Machine-learning estimates, not calculations

{"formula": "monoclinic HfO₂", "case": "pair made of the N interstitial and the vanadium interstitial", "xc": "surrogate DFT-HSE06", "binding energy (Nᵢ′ + vanadiumᵢ× -> (Nᵢ–vanadiumᵢ)′, positive means attraction) [eV]": 2.02}